Mg6ZnTeSe4O2 (P-1), Mg on Zn's site, in the growth that favours it most / ML-r²SCAN+rVV10 with HSE06 band edges (remark: further charges may be stable) / E_form (E_F at midgap) 0.36 eV
Immm Na2PtO2(001) on I-42d CuGaS2(110) / ML-r²SCAN+rVV10 with HSE06 band edges / VBO (Na2PtO2 relative to CuGaS2) 1.01 eV
Ca2Pt2Al(101) surface (C2/c) / ML-DFT (r2SCAN) / vacuum work function 3.37 eV
MgZr6S8 (P-3m1) / ML-DFT (r2SCAN) / electron-phonon resistivity at 300 K 97 μΩ-cm